Estimates for ideal, clean interfaces

{"formula": "Pm-3n Mo3Si(100)/P42/mnm RuO2(110) stack", "xc": "ML-estimated r2SCAN+rVV10", "work of separation [J/m²]": 3.69}
{"formula": "Fm-3m TiC(100) on F-43m AlSb(100)", "xc": "ML-estimated r2SCAN+rVV10", "remark": "this method failed a lab check: work of separation", "work of separation [J/m²]": 1.32}